Machine-learning estimates, not calculations

## m-hafnium oxide, Cu on the Hf site adjacent to N on the O site
ML-estimated HSE06 results
pairing energy (> 0 is attractive) for (Cu(Hf)-N(O))^+3 formed from Cu(Hf)^-1 + N(O)^+4: 3.28 eV

## ordered Hf0.5Zr0.5O2 (space group Pc, #7), Ba on the Hf site adjacent to Ga on the O site, an ordered alloy
ML-HSE06 results
remark: shallow levels aren't counted
charge-state transition level (−4/−5) referenced to the VBM: 5.22 eV

## zinc-blende gallium arsenide, B on the Ga site adjacent to Br on the As site
ML-predicted HSE06 results
pairing energy (> 0 is attractive) for neutral defects: 0.25 eV

## wurtzite AlN (space group P63mc), Sn on Al's site next to Sr on Al's site
estimated HSE06 results
pairing energy (> 0 is attractive) for (Sn(Al)-Sr(Al))^+2 formed from Sn(Al)^+1 + Sr(Al)^+1: -0.2 eV

## wurtzite zinc oxide (space group P6_3mc, #186), Ag on the Zn site adjacent to Cu on the Zn site
surrogate HSE06 results
pairing energy (> 0 is attractive) for (Ag(Zn)-Cu(Zn))^-1 formed from Ag(Zn)^-1 + Cu(Zn)^0: 0.19 eV

## θ-alumina (space group C2/m, #12), Y on the Al site adjacent to the K interstitial
estimated HSE06 results
pairing energy (> 0 is attractive) for (Y(Al)-K(i))^-1 formed from Y(Al)^0 + K(i)^-1: 0.62 eV

## 4H-silicon carbide (space group P6_3mc, #186), Se on the Si site adjacent to a C monovacancy
ML-estimated HSE06 results
pairing energy (> 0 is attractive) for Fermi level at the valence band maximum: -0.96 eV

## β-Si3N4 (space group P63/m), Fe on Si's site next to Mg on Si's site
ML-estimated HSE06 results
pairing energy (> 0 is attractive) for Fermi level in the middle of the gap: -1.05 eV

## rutile GeO2 (space group P42/mnm), interstitial Cu next to interstitial N
ML-HSE06 results
remark: shallow levels aren't counted
charge-state transition level (+4/+3) referenced to the VBM: 0.29 eV

## zinc-blende indium phosphide (space group F-43m, #216), Ru hopping between interstitial positions, +1 charge state
surrogate HSE06 results
migration barrier: 0.9 eV

## tetragonal zirconia (space group P4_2/nmc, #137), vacancy-mediated C diffusion on the O sublattice, neutral
ML-estimated HSE06 results
migration barrier: 1.43 eV

## sinoite (disilicon dinitride oxide), Ba on the Si site adjacent to the Cl interstitial
surrogate HSE06 results
pairing energy (> 0 is attractive) for (Ba(Si)-Cl(i))^-1 formed from Ba(Si)^-1 + Cl(i)^0: 2.49 eV

## bixbyite indium oxide (space group Ia-3, #206), Ga on the In site adjacent to the Cr interstitial
ML-HSE06 results
pairing energy (> 0 is attractive) for Fermi level at the conduction band minimum: 0.38 eV

## wurtzite GaN (space group P63mc), As on N's site next to Na on Ga's site
ML-estimated HSE06 results
pairing energy (> 0 is attractive) for Fermi level at the conduction band minimum: -0.04 eV

## zinc-blende CdTe (space group F-43m), In on Cd's site next to interstitial Mn
ML-estimated HSE06 results
pairing energy (> 0 is attractive) for (In(Cd)-Mn(i))^0 formed from In(Cd)^+1 + Mn(i)^0 + e⁻: 0.15 eV

## ceria (CeO2) (space group Fm-3m, #225), Te on the O site adjacent to Ti on the Ce site
ML-estimated HSE06 results
remark: shallow levels aren't counted
charge-state transition level (0/−1) referenced to the VBM: 3.29 eV

## Si (space group Fd-3m), Mg migration by the interstitial mechanism, diamond-cubic, charge 0
ML-r2SCAN results
migration barrier: 1.25 eV

## cubic calcium fluoride, Se on the F site adjacent to Si on the Ca site
ML-HSE06 results
remark: shallow levels aren't counted
charge-state transition level (+1/−1) referenced to the VBM: 7.15 eV

## zinc-blende ZnSe, C on the Zn site adjacent to Te on the Se site
ML-predicted HSE06 results
pairing energy (> 0 is attractive) for Fermi level at the valence band maximum: 0.53 eV

## hexagonal lanthanum oxide (space group P-3m1, #164), Ba on the La site adjacent to Li on the La site
ML-HSE06 results
pairing energy (> 0 is attractive) for Fermi level at the conduction band minimum: 0.04 eV

## zinc-blende ZnS (space group F-43m, #216), Ca on the Zn site adjacent to Mo on the Zn site
ML-HSE06 results
remark: shallow levels aren't counted
charge-state transition level (+2/+1) under the CBM: 2.28 eV

## h-boron nitride (space group P6_3/mmc, #194), O on the N site adjacent to Sc on the B site
ML-HSE06 results
pairing energy (> 0 is attractive) for (O(N)-Sc(B))^-1 formed from O(N)^0 + Sc(B)^-1: 3.1 eV

## SnO2 (space group P42/mnm), K migration by the interstitial mechanism, rutile, charge +1
estimated HSE06 results
migration barrier: 0.41 eV

## IGZO (InGaZnO4) (space group P2/m, #10), N on the O site adjacent to the Cr interstitial, an ordered alloy
estimated HSE06 results
remark: shallow levels aren't counted
charge-state transition level (+7/+3) referenced to the VBM: 0.24 eV